Within ML-r2SCAN, BaPr2SnPdAu (space group Fmm2) is found to have a bulk modulus of 52 GPa.
the AlSb–In0.75Al0.25As0.75Sb0.25 heterointerface grown on ZnTe(110) was studied in ML-HSE06 + spin-orbit coupling (remark: this method failed a lab check), where its electron barrier from the first layer into the second equals -1.0 eV.
indium in molybdenum at 550 K was studied in ML-r2SCAN, where its free energy of segregation to grain boundaries equals -0.9 eV.
Within ML-r2SCAN, ZrMo2 on AlGaSb2(001) is found to have an interface energy of 0.4 J/m².
The (100) face of In3Se4 (space group C2/m, #12) was studied in ML-RPBE, where its adsorption energy of O by RPBE equals 1.6 eV.
Within ML-r2SCAN+rVV10, the Au(110)/1L-ZrSe2 contact is found to have a unrelaxed work of separation of 0.8 J/m².
a crystalline W3YC4 gate electrode on amorphous ZrO2 was studied in ML-r2SCAN (remark: a learned potential made the glass; this method failed a lab check), where its effective work function equals 3.9 eV.
Within ML-r2SCAN+rVV10, ZnIn2Se3S (space group P1) is found to have a predicted band gap of 1.5 eV.
Within ML-r2SCANh, Bi2Te2O5(TeO3)2 (space group P21/c, #14) is found to have an electronic permittivity of 4.7.
Fe74Al18Nb8 metallic glass was studied in ML-r2SCAN (remark: a learned potential made the glass; the modulus is about 15% above a fully relaxed glass's), where its Young's modulus equals 140 GPa.
Within ML-r2SCAN, amorphous Fe82B10Zr8 (remark: a learned potential made the glass) is found to have a formation energy of 0.1 eV/atom.
the KNbO3(100) (Amm2)/AlInAs2(100) (P-4m2) [zincblende (110)] heterojunction was studied in ML-r2SCAN+rVV10 with HSE06 band edges, where its valence offset (film less substrate) equals -3.1 eV.
a film of CuPd(110) on Li3PO4(110) was studied in ML-r2SCAN+rVV10 with HSE06 band edges, where its electron barrier equals 5.0 eV.
Within ML-r2SCAN+rVV10 with HSE06 band edges, monolayer BiOBr on HfSiS (remark: this method failed a lab check) is found to have an electron barrier of -0.1 eV.
SrYBO4 (space group I41, #80) was studied in ML-r2SCAN, where its static dielectric constant equals 14.
Ba2SiO2Se2 (space group P21/m, #11) was studied in ML-r2SCAN, where its hole mass equals 1.2 m_e.